Machine-learning estimates.

orthorhombic radium lutetium sulfide (RaLu2S4) in Pnma, No. 62
functional: ML-r2SCAN meta-GGA
cohesive energy: 5.55 eV/atom

orthorhombic intermetallic CaLa6Zn5 in Cmmm, No. 65
functional: ML-r2SCAN meta-GGA
cohesive energy: 2.98 eV/atom

tetragonal Pt2In8Y3La6K in P4/mmm, No. 123
functional: ML-r2SCAN meta-GGA
cohesive energy: 4.11 eV/atom

monoclinic gallium germanide (GaGe8) in C2/m, No. 12
functional: ML-r2SCAN meta-GGA
cohesive energy: 3.71 eV/atom

monoclinic Bi4In5Zn2La3P2 in P2/m, No. 10
functional: ML-r²SCAN+rVV10
cohesive energy: 3.52 eV/atom

CoIn6Sn2 in P-62m
functional: ML-r2SCAN meta-GGA
cohesive energy: 2.78 eV/atom

monoclinic intermetallic LaY7Ti8Ni8 in C2/m, No. 12
functional: ML-r2SCAN meta-GGA
cohesive energy: 4.72 eV/atom

rhombohedral potassium calcium palladium fluoride (K2CaPd3F12) in R-3m, No. 166
functional: ML-r2SCAN meta-GGA
cohesive energy: 3.75 eV/atom

LiAgZnSn in Pmmm
functional: ML-r2SCAN meta-GGA
cohesive energy: 2.39 eV/atom

triclinic Ge9H9NO2S in P-1, No. 2
functional: ML-r²SCAN+rVV10
cohesive energy: 3.56 eV/atom

triclinic Al2Os2Ru4ZnSi7 in P-1, No. 2
functional: ML-r2SCAN meta-GGA
cohesive energy: 5.72 eV/atom

Cs3ScBi2S6 in C2/m
functional: ML-r²SCAN+rVV10
cohesive energy: 3.80 eV/atom